Calculated results with some random noise added

According to approximate HSE06, a complex of an extra H atom between lattice sites and Al occupying one Si site at nearest-neighbour separation in 4H-SiC has a binding energy when E_F lies at the valence band's top of 1.17 eV. At the approximate HSE06 level, the Be_Al-V_As pair in zinc-blende AlAs (remark: the host may rearrange around Be_Al–v_As(-2)) shows a binding energy for Be_Al(-1) + v_As(-1) → Be_Al–v_As(-2) of -0.35 eV. According to approximate HSE06, a complex of Be on the Ga site and a Li atom at an interstitial site in beta-Ga2O3 in C2/m has a binding energy (positive if they attract) (Fermi level at the conduction band's bottom) of 1.43 eV. According to approximate HSE06, a complex of a H atom at an interstitial site and a H interstitial in β-Si3N4 has a binding energy evaluated at mid-gap of 2.5 eV. At the approximate HSE06 level, Zn on Al's site next to Zn on Al's site in wurtzite AlN shows a transition level above valence band (+1/0) of 0.58 eV. At the approximate HSE06 level, one Mg atom in place of a host Hf atom as a nearest neighbour of La substituting for Hf in baddeleyite-type HfO2 (remark: the host may rearrange around La_Hf–Mg_Hf(-1)) shows a -1/-3 ionization level above the VBM of 1.68 eV. At the approximate HSE06 level, the As_N substitutional defect and Ca on the Ga sublattice side by side in wurtzite GaN (remark: As_N–Ca_Ga can rearrange into a lower defect) shows a transition level above valence band (+1/0) of 0.78 eV. At the approximate r2SCAN level, C interstitial carrying total charge +4 in TiO2 (anatase) shows a rate-limiting migration barrier (in all three dimensions) of 1.62 eV. According to approximate HSE06, the N-on-O substitution next to a vacancy left by a missing O atom in θ-Al2O3 has a binding energy of the pair in charge state -1 of 0.41 eV. According to approximate HSE06, a single Li interstitial and In occupying one Ge site on neighbouring sites in Ge-I has a binding energy, neutral complex from neutral partners of 0.71 eV. At the approximate HSE06 level, S substituting for Si immediately neighbouring the Se-on-Si substitution in silicon shows a binding energy of the complex formed via S_Si(+1) + Se_Si(0) → S_Si–Se_Si(+1) of 2.39 eV. At the approximate HSE06 level, a complex of C at an O site and a Cu atom at an interstitial site in α-quartz SiO2 in P3221 shows a ε(+1/0) − E_V of 3.43 eV. At the approximate HSE06 level, Ti in interstitial configuration in the +2 charge state in ZrO2 in P21/c (monoclinic) (remark: If the spin changes on the way, to 2 unpaired electrons, the barrier in HSE06 could be as low as 2.35 eV) shows a hopping barrier for long-range diffusion (along [1 0 1]) of 2.6 eV. According to approximate HSE06, substitutional silicon on the aluminum sublattice next to the oxygen vacancy in rhombohedral LaAlO3 in R-3c has a fixed-charge binding energy for Si_Al(+1) + v_O(+2) → Si_Al–v_O(+3) of -0.14 eV. According to approximate HSE06, the H_i-O_i pair in Hf0.5Zr0.5O2 in hafnia's polar orthorhombic form, with Hf and Zr in alternate (001) planes has an equilibrium binding energy at mid-gap of 0.39 eV. At the approximate HSE06 level, an oxygen atom occupying a fluorine site next to a hydrogen interstitial in fluorite CaF2 shows an energy gain upon O_F(-1) + H_i(+1) → O_F–H_i(0) of 2.87 eV.